However they are worded, all statements below give machine-learned estimates of the named method's results, not calculations or measurements. Some random noise has been added.

For the H_i defect located at the Si(111)/YB2 boundary (remark: an idealized interface), the dopant segregation energy at the ML-estimated DFT (r2SCAN) level of theory is -2.08 eV.
For Bi(0001) on MgB-ended MgB2(10-14) with 0.83 ML of B trapped beneath the film (remark: this method has passed no lab check, and failed one on pairs that react), the ML-estimated r2SCAN+rVV10 separation energy per unit area (after relaxation, impurity kept on the side that minimizes the energy) is 0.6 J/m².
The value we adopt for the ML-estimated r2SCAN+rVV10 relaxed separation energy per unit area of the RuAl(110)/ScB2(10-11) stack with S at an areal density of 3.6 nm^-2 between the layers (remark: this method has passed no lab check, and failed one on pairs that react) is 1.3 J/m².
The table lists the ML-estimated DFT (r2SCAN) segregation energy per atom (most stable interface position minus a position inside the semiconductor) for Al on the Si sublattice in the interfacial region of Mo/SiGe(001) (remark: an idealized interface) as about -1.0 eV.
Result for the Ag(111)/W2C(111) boundary decorated with 7.1e14 atoms/cm² of F (remark: not checked against measurements), ML-estimated DFT (r2SCAN) level, interfacial work of separation: 0.31 J/m².
